Estimated by a model fitted to DFT

compound & space group & case & theory & remark & result \\
\hline
Hf0.5Zr0.5O2 in hafnia's polar orthorhombic form, with Hf and Zr in alternate (001) planes & - & N on O's site next to interstitial Cu & estimated HSE06 & shallow levels aren't counted & +5/+3 level relative to the VBM 1.32 eV \\
4H-SiC & P63mc & nearest-neighbour pair of the Sc-on-C substitution and the C interstitial & ML-estimated HSE06 & shallow levels aren't counted & +3/+2 level, VBM-referenced 0.65 eV \\
monoclinic ZrO2 & P21/c & Ba_Zr-P_Zr pair & ML-predicted HSE06 & shallow levels aren't counted & +1/-1 thermodynamic level (from VBM) 1.63 eV \\
α-quartz SiO2 & - & boron substituting for silicon next to barium substituting for silicon & ML-predicted HSE06 & shallow levels aren't counted & (-1/-2) level measured from the valence band maximum 3.63 eV \\
baddeleyite-type HfO2 & - & complex of N replacing an O atom and Sn at a Hf site & ML-HSE06 & shallow levels aren't counted & (+3/+2) level measured from the valence band maximum 1.4 eV \\
rutile GeO2 & P42/mnm & vacancy of Ge next to interstitial Ni & ML-HSE06 & shallow levels aren't counted & ε(0/-1) − E_V 1.37 eV \\
wurtzite GaN & P63mc & nearest-neighbour configuration of a single H interstitial and an interstitial Ga atom & estimated HSE06 & shallow levels aren't counted & +4/+2 thermodynamic level (from VBM) 0.91 eV \\
h-BN & P63/mmc & Zn at a site normally held by B and a single Co interstitial on neighbouring sites & estimated HSE06 & shallow levels aren't counted & position of the +2/+1 level above the VBM 0.06 eV \\
β-Si3N4 & - & nearest-neighbour configuration of the Ga_Si substitutional defect and a single Li interstitial & ML-estimated HSE06 & shallow levels aren't counted & location of ε(0/-2) above the valence band edge 5.2 eV \\
C & Fd-3m & Ti on C's site next to interstitial Li & ML-estimated HSE06 & shallow levels aren't counted & transition level above valence band (+1/0) 3.42 eV \\
wurtzite AlN & - & single Be interstitial with Hf at a site normally held by Al as its nearest neighbour & surrogate HSE06 & shallow levels aren't counted & transition level for 0/-1 relative to the VBM 5.28 eV \\
diamond cubic Si & Fd-3m & Zn_Si-Be_i complex & ML-estimated HSE06 & shallow levels aren't counted & thermodynamic +1/0 level above the valence band 0.06 eV \\